{"compound": "tetragonal silver tantalate", "system": "(211) surface", "method": "ML-r2SCAN+rVV10", "ionization potential (IP) [eV]": 6.30}
{"compound": "CuAsS2", "space_group": "Pna21", "system": "(120) surface", "method": "ML-r2SCAN+D4", "ionization potential (IP) [eV]": 4.99}
{"compound": "AgZnGaSe3", "space_group": "Cm", "system": "(010) surface", "method": "ML-DFT-r2SCAN", "ionization potential (IP) [eV]": 5.76}
{"compound": "CaTa2O6", "space_group": "P2/c", "system": "(010) surface", "method": "ML-DFT-r2SCAN", "ionization potential (IP) [eV]": 7.37}
{"compound": "Li2MgSiSe4", "space_group": "Pmn21", "system": "(100) surface", "method": "ML-DFT-r2SCAN", "ionization potential (IP) [eV]": 6.01}
{"compound": "KHF2", "space_group": "I4/mcm", "system": "(112) surface", "method": "ML-DFT-r2SCAN", "ionization potential (IP) [eV]": 7.85}
{"compound": "Sr2Se3", "space_group": "P-31m", "system": "(10-11) surface", "method": "ML-r2SCAN+rVV10", "ionization potential (IP) [eV]": 4.67}
{"compound": "Mg3CdTe4", "space_group": "P-4m2", "system": "(100) surface", "method": "ML-r2SCAN+rVV10", "ionization potential (IP) [eV]": 6.03}
{"compound": "Na6OCl4", "space_group": "R-3c", "system": "(11-20) surface", "method": "ML-r2SCAN+rVV10", "ionization potential (IP) [eV]": 4.49}
{"compound": "NaLiCd2Al2F12", "space_group": "I41/acd", "system": "(112) surface", "method": "ML-r2SCAN+rVV10", "ionization potential (IP) [eV]": 8.62}
{"compound": "Ba2GaGeN", "space_group": "P21/m", "system": "(100) surface", "method": "ML-r2SCAN+rVV10", "ionization potential (IP) [eV]": 1.92}
{"compound": "Th2Zr2UO10", "space_group": "R-3m", "system": "(10-11) surface", "method": "ML-DFT-r2SCAN", "ionization potential (IP) [eV]": 3.98}